All values below are estimates from a machine-learned model of what the named method would give, not calculations or measurements. Some random noise has been added.

Based on ML-estimated r²SCAN, the segregation energy (energy change on moving the dopant from inside the semiconductor to its most stable interface site) for the Sn-on-Ge substitution at the interface of Ge (001) with an overlayer of NiGa (CsCl type) (remark: an idealized interface) is estimated at about -0.6 eV.
For reference, the ML-estimated r²SCAN segregation energy (energy change on moving the dopant from inside the semiconductor to its most stable interface site) for the Zn-on-Si substitution at the interface of Y2C on Si (001) (remark: an idealized interface) is about -1.9 eV.
We report the ML-estimated r²SCAN segregation energy (negative when the best interface site is more stable than a site inside the semiconductor) for a single Cu interstitial at the buried interface of B0.9Hf0.1O1.55-covered Si (001) (remark: an idealized interface; a learned potential made the glass) as 0.31 eV.
ML-estimated r²SCAN | Sb at a site normally held by Ge at the plane of contact between Mo2N and Ge (001) (remark: an idealized interface) | segregation energy (final minus initial energy as the dopant leaves the semiconductor interior for the best interface site) | -0.8 eV
Here the dopant segregation energy (positive if the dopant prefers the semiconductor interior to every interface site) for Bi substituting for Si at the boundary between SiGe (110) and a film of Na (bcc) (remark: an idealized interface) is given by ML-estimated r²SCAN as -1.97 eV.
With ML-estimated r²SCAN, the segregation energy (final minus initial energy as the dopant leaves the semiconductor interior for the best interface site) for Bi at a site normally held by Si at the IrGa (relaxed from COD 1523837)/SiGe (110) interface (remark: an idealized interface) is -1.2 eV.
The entry for a single P atom replacing Si at the interface of Si (111) with an overlayer of ZrC (remark: an idealized interface) records the ML-estimated r²SCAN segregation energy (best interface site versus semiconductor bulk, negative values favour pile-up) as about -1.4 eV.
Q: What is the ML-estimated r²SCAN segregation energy (dopant energy at the best interface site minus that inside the semiconductor) for the H interstitial at the buried interface of ScGe-covered SiGe (110) (remark: an idealized interface)? A: -1.4 eV.
[ML-estimated r²SCAN] The energy of segregation (dopant at the optimal interface site minus dopant in the semiconductor) for substitutional Sb where Mg (hcp) meets Si (111) (remark: an idealized interface) is -0.6 eV.
The ML-estimated r²SCAN value of the interfacial segregation energy for one H atom in an interstitial position at the interface of SiGe (001) with an overlayer of Ca5Ge3 (remark: an idealized interface) is about -1.6 eV.
When B occupying one Si site at the junction of LaSi2 and SiGe (001) (remark: an idealized interface) is treated with ML-estimated r²SCAN, the segregation energy (negative when the best interface site is more stable than a site inside the semiconductor) is -0.43 eV.
